Estimates from a network trained on simulations for materials that may not exist

## PtNb6Sr7O24 (P-1)
ML-r2SCAN meta-GGA results
estimated direct gap Eg,dir with spin-orbit coupling included: 1.70 eV

## In2SbP (I-42d)
ML-HSE06 hybrid DFT results
estimated direct gap Eg,dir with spin-orbit coupling included: 0.60 eV

## Hf2As2O12Se (C2/m)
ML-r2SCAN meta-GGA results
estimated direct gap Eg,dir with spin-orbit coupling included: 4.72 eV

## PtGeSe4 (P2/m)
ML-HSE06 hybrid DFT results
estimated direct gap Eg,dir with spin-orbit coupling included: 1.20 eV

## BiRb6Sb (P-6m2)
ML-r2SCAN+rVV10 results
estimated direct gap Eg,dir with spin-orbit coupling included: 0.11 eV

## BiY2Rb3Se6 (C2/m)
ML-r2SCAN+rVV10 results
estimated direct gap Eg,dir with spin-orbit coupling included: 2.42 eV

## C3H10NI (P21/m)
ML-HSE06 hybrid DFT results
estimated direct gap Eg,dir with spin-orbit coupling included: 5.55 eV

## Ti3Sc2P6O24 (R3)
ML-r2SCAN meta-GGA results
estimated direct gap Eg,dir with spin-orbit coupling included: 3.35 eV

## lopezite (Cr2K2O7)
ML-HSE06 hybrid DFT results
estimated direct gap Eg,dir with spin-orbit coupling included: 4.12 eV

## Al2SiS6 (C2/c)
ML-r2SCAN+rVV10 results
estimated direct gap Eg,dir with spin-orbit coupling included: 2.72 eV

## ZnP2Se4 (Fd-3m)
ML-HSE06 hybrid DFT results
estimated direct gap Eg,dir with spin-orbit coupling included: 1.38 eV

## SnNa4Ge2Se6 (C2)
ML-HSE06 hybrid DFT results
estimated direct gap Eg,dir with spin-orbit coupling included: 2.06 eV